Estimated by a model fitted to DFT

- HoRh(110)/ZrMo$_{2}$O$_{8}$(001): ML-r2SCAN+rVV10 (remark: this method failed a lab check: work of separation) work of separation 2.35 J/m²
- Sr$_{2}$Si(100)/TiS$_{3}$(001): ML-r2SCAN+rVV10 work of separation 1.06 J/m²
- Pd$_{4}$Se(100)/PdHg(101): ML-r2SCAN+rVV10 work of separation 2.75 J/m²
- P4/mmm NbIr(101) on I-42m Cu2HgGeS4(103): ML-r2SCAN+rVV10 (remark: this method failed a lab check: work of separation) work of separation 2.76 J/m²
- AlB$_{2}$(0001)/monoclinic BiVO$_{4}$(11$\bar{1}$): ML-r2SCAN+rVV10 (remark: this method failed a lab check: work of separation) work of separation 1.4 J/m²
- CuInS$_{2}$(101)/FeAs$_{2}$(001): ML-r2SCAN+rVV10 work of separation 1.41 J/m²
- Pm-3m Ni3Si(100) on Cmc21 Bi2SiO5(100): ML-r2SCAN+rVV10 (remark: this method failed a lab check: work of separation) work of separation 2.08 J/m²
- BaSnF6(10-10) [R-3] on a Bi2TeO6(010) [Cmce] substrate: ML-r2SCAN+rVV10 work of separation 0.77 J/m²
- LaZn$_{5}$(11$\bar{2}$1)/NbIr(101): ML-r2SCAN+rVV10 work of separation 3.11 J/m²
- Pm-3m HoRh(100) on Pm-3m NiAl(110): ML-r2SCAN+rVV10 work of separation 3.56 J/m²
- Pm-3m ScRh3(111) on P-62m Pd2Si(11-21): ML-r2SCAN+rVV10 work of separation 3.97 J/m²
- I-42d SiO2(001) on Pnma ScAlO3(100): ML-r2SCAN+rVV10 work of separation 2.54 J/m²